Surrogate-model predictions

compound & method & remark & work of separation [J m⁻²] \\
\hline
BiNbO$_4$(010) [Pnna] covered by Nb$_4$AlC$_3$(0001) [P6$_3$/mmc] & ML-r2SCAN+rVV10 & this method failed a lab check: work of separation & 1.7 \\
P-421c Pd4S(100) on Cmcm YSi(001) & ML-r2SCAN+rVV10 & - & 3.83 \\
CdSnP$_2$(100) [I-42d] covered by PbZrO$_3$(001) [Pbam] & ML-r2SCAN+rVV10 & - & 0.67 \\
IrGe$_4$(0001) [P3$_1$21] covered by Rh(100) [Fm-3m] & ML-r2SCAN+rVV10 & - & 4.27 \\